Formula; Symmetry; Theory; Largest clamped film e31f [C/m²]
MnAl₂TeS₃; P1; ML-r²SCAN and HSE06; 0.237
tellurium disulfide (TeS₂); C2; ML-r²SCAN+rVV10 and r²SCAN; 1.05
RhVO4; I41md; ML-r2SCAN; 2.06
RbNiO₂N₅; Cc; ML-r2SCAN; 0.152
FeV(Ta₂O₇)₂; P1; ML-r²SCAN+U and HSE06; 0.78
CrAgS₅ (chromium silver sulfide); C2; ML-r²SCAN and PBEsol+U; 0.297
BaSn₃S₄ (barium tin sulfide); Pm; ML-r²SCAN+rVV10 and r²SCAN; 0.41
C20H17N3; P21; ML-r2SCAN; 0.072
ordered Mg₀.₅Zn₀.₅SiAs₂; I4̄; ML-r2SCAN; 0.096
ScWN₃ (scandium tungsten nitride); R3c; ML-r2SCAN; 6.5
Rb₂Se₂ (rubidium selenide); P6̄2m; ML-r²SCAN+rVV10 and r²SCAN; 0.046
Bi5Mo4O16; P3; ML-r²SCAN+U and PBEsol+U; 1.47
CrTa₃(VO₄)₆; R3; ML-r²SCAN+U and HSE06; 0.223
Ta2RuPtSi2; I-42d; ML-r2SCAN; 0.37
ordered Ba₀.₅Sr₀.₅Te₀.₅S₀.₅; R3m; ML-r²SCAN+rVV10 and r²SCAN; 0.061
Ba5Sb4S11; R3m; ML-r²SCAN+rVV10 and HSE06; 0.332
Y₁₁W₁₂SbO₄₈; P1; ML-r²SCAN+U and HSE06; 0.71
CoLa3O6; R3; ML-r²SCAN+U; 1.08
HgBeO2; Pna21; ML-r2SCAN; 0.86
Hg2NbO3N; Cmc21; ML-r2SCAN; 1.13
chromium dinitride (CrN₂); P6̄m2; ML-r2SCAN; 1.53
BaYMgWO6; P21; ML-r2SCAN; 0.46
Y3Sn6P11; P4bm; ML-r2SCAN; 0.261
Ca₂AsPO₇; Cm; ML-r2SCAN; 0.61
KCa(SiO3)F; P-6m2; ML-r2SCAN; 0.206
Zn₂WO₄(SeO₃); P2₁; ML-r2SCAN; 0.357
Cr₂GaSbO₆; R3; ML-r²SCAN+U and HSE06; 0.83
La₃FeInSe₇ (lanthanum iron indium selenide); P6₃; ML-r²SCAN and HSE06; 0.85
Pb3P2O8; C2; ML-r2SCAN; 0.74
MgCd3Te4; I-42m; ML-r²SCAN+rVV10 and r²SCAN; 0.114
ordered In₀.₂₅Ga₀.₇₅Se; P6₃mc; ML-r²SCAN+rVV10 and r²SCAN; 0.0267
Y2MoO6; Aea2; ML-r2SCAN; 1.00